crystal; method; remark; unrelaxed work of separation [J/m²]
crystalline TiWC₂–ZrO₂ interface; ML-r²SCAN; a learned potential made the glass; 1.63
HfSb–HfO₂ interface; ML-r²SCAN; a learned potential made the glass; 1.60
crystalline Sn3TaIr4 on amorphous ZrO2 with 2 O/nm² between them; ML-r²SCAN; a learned potential made the glass; 2.68
WCr–HfO₂ interface; ML-r²SCAN; a learned potential made the glass; 2.98
crystalline Ti3Lu on amorphous Al2O3; ML-r²SCAN; a learned potential made the glass; 4.45
V3Zr on amorphous HfO2; ML-r²SCAN; a learned potential made the glass; 3.67
Ag₃Zn–HfO₂ interface, with 7 O/nm² at the interface; ML-r²SCAN; a learned potential made the glass; 3.56
largely disordered AuTl on amorphous Al2O3 with 7 O/nm² between them; ML-r²SCAN; a learned potential made the glass; 2.15
crystalline HfTiN₂–ZrO₂ interface; ML-r²SCAN; a learned potential made the glass; 2.58
crystalline Nb₃HfC₄–ZrO₂ interface; ML-r²SCAN; a learned potential made the glass; 1.91
FeTi–ZrO₂ interface; ML-r²SCAN; a learned potential made the glass; 3.87
crystalline WYN₂–HfO₂ interface, with 4.5 O/nm² at the interface; ML-r²SCAN; a learned potential made the glass; 4.08